Estimated by a model fitted to DFT

estimated r2SCAN+rVV10 predicts that a tetragonal TiAl (110)/zircon-type ZrSiO4 (110) junction (remark: this method failed a lab check: work of separation) has a work of separation of 1.3 J/m^2. estimated r2SCAN+rVV10 gives a trigonal NiTe2 (0001)/orthorhombic InVO4 (010) junction (remark: this method failed a lab check: work of separation) a work of separation of 0.42 J/m^2. estimated r2SCAN+rVV10 predicts that Pnnm OsSb2(101) on P-3m1 MgAl2C2(10-11) has a work of separation of 1.31 J/m^2. estimated r2SCAN+rVV10 predicts that P-6m2 WN(10-10) on Fm-3m HfO2(111) (remark: this method failed a lab check: work of separation) has a work of separation of 0.83 J/m^2.